Machine-learning estimates, not calculations

ML-r2SCAN+rVV10 gives MgI2(0001) (P-3m1) covered by Zr2Ni(211) (I4/mcm) (remark: this method failed a lab check: work of separation) a work of separation (WoS) of 0.43 J/m².
ML-r2SCAN+rVV10 gives Ca4P2O(001) (I4/mmm) covered by Hf(0001) (P63/mmc) (remark: this method failed a lab check: work of separation) a work of separation (WoS) of 1.42 J/m².
ML-r2SCAN+rVV10 predicts that Pm-3n Mo3Ge(100) on Pnma Co2Si(001) has a work of separation (WoS) of 4.3 J/m².
ML-r2SCAN+rVV10 gives Cr3Si(100) (Pm-3n) covered by YB4(001) (P4/mbm) a work of separation (WoS) of 3.98 J/m².
ML-r2SCAN+rVV10 predicts that Ga2O3(100) (C2/m) covered by CrB(010) (Cmcm) (remark: this method failed a lab check: work of separation) has a work of separation (WoS) of 2.69 J/m².
ML-r2SCAN+rVV10 predicts that ZrTe3(001) (P21/m) covered by FePt(101) (P4/mmm) has a work of separation (WoS) of 1.19 J/m².
ML-r2SCAN+rVV10 gives BaTiO3(100) (P4mm) covered by Rh(110) (Fm-3m) (remark: this method failed a lab check: work of separation) a work of separation (WoS) of 2.22 J/m².
ML-r2SCAN+rVV10 gives Ta(110) on NaF(110) (rock salt structure) (remark: this method failed a lab check: a work of adhesion's change between two substrates) an interfacial cleavage energy of 1.02 J/m².
ML-r2SCAN+rVV10 gives LaSn3(111) (Pm-3m) covered by Pd2Si(0001) (P-62m) a work of separation (WoS) of 2.31 J/m².
ML-r2SCAN+rVV10 gives Ca(001)/IrSi(011) (MnP type) (remark: this method has passed no lab check, and failed one on pairs that react) an interfacial cleavage energy of 2.56 J/m².
ML-r2SCAN+rVV10 predicts that Fm-3m ZrB12(111) on Pnma TiB(001) has a work of separation (WoS) of 5.03 J/m².
ML-r2SCAN+rVV10 predicts that P63/mmc AuSn(0001) on P-3m1 NiTe2(0001) has a work of separation (WoS) of 0.98 J/m².
ML-r2SCAN+rVV10 gives Sr3V2O8(0001) (R-3m) covered by TeO3(0001) (R-3c) a work of separation (WoS) of 1.13 J/m².
ML-r2SCAN+rVV10 predicts that B(10-11) (R-3m) covered by SeO2(100) (P42/mbc) has a work of separation (WoS) of 1.55 J/m².
ML-r2SCAN+rVV10 predicts that FeGa3(111) (P42/mnm) covered by PbCl2(001) (Pnma) has a work of separation (WoS) of 0.72 J/m².
ML-r2SCAN+rVV10 gives SrSn(010) (Cmcm) covered by NiTe2(0001) (P-3m1) a work of separation (WoS) of 1.03 J/m².